Neural-network predictions (not calculations)

formula  functional  remark  result
AlAs0.0625P0.1875Sb0.75/AlAs0.3125Sb0.6875 on GaSb(110)  ML-HSE06 + spin-orbit coupling  this method failed a lab check  valence band lineup (AlAs0.0625P0.1875Sb0.75 measured from AlAs0.3125Sb0.6875) 0.0 eV
Ga0.375Al0.625As/In0.125Al0.625Ga0.25P heterostructure (substrate: GaAs0.9375P0.0625(001))  ML-HSE06 + spin-orbit coupling  this method failed a lab check  valence band lineup (Al0.625Ga0.375As measured from In0.125Al0.625Ga0.25P) 0.4 eV
In0.9375Ga0.0625As/AlSb on InAs(001)  ML-HSE06 + spin-orbit coupling  this method failed a lab check  valence band lineup (In0.9375Ga0.0625As measured from AlSb) -0.2 eV
Al0.4375In0.5625As/In0.125Al0.625Ga0.25As0.375Sb0.625 heterostructure (substrate: InP(001))  ML-HSE06 + spin-orbit coupling  this method failed a lab check  valence band lineup (In0.5625Al0.4375As measured from In0.125Al0.625Ga0.25As0.375Sb0.625) -0.6 eV
InAs/GaAs0.125Sb0.875 on GaSb(110)  ML-HSE06 + spin-orbit coupling  this method failed a lab check  valence band lineup (InAs measured from GaAs0.125Sb0.875) -0.6 eV
Mg0.875Hg0.125Se/Ga0.5In0.5As heterostructure (substrate: GaSb(110))  ML-HSE06 + spin-orbit coupling  this method failed a lab check  valence band lineup (Hg0.125Mg0.875Se measured from In0.5Ga0.5As) -1.5 eV
In0.5625Ga0.4375As0.8125P0.1875/AlSb0.875As0.125 heterostructure (substrate: InP(001))  ML-HSE06 + spin-orbit coupling  this method failed a lab check  valence band lineup (In0.5625Ga0.4375As0.8125P0.1875 measured from AlAs0.125Sb0.875) -0.4 eV
Si/GaP0.5625As0.4375 heterostructure (substrate: GaAs(110))  ML-HSE06 + spin-orbit coupling  this method failed a lab check  valence band lineup (Si measured from GaAs0.4375P0.5625) 0.1 eV